- Cs36TlBr39 in Pmm2: ML-r²SCAN+rVV10 energy separation between the two highest valence bands 0.01 eV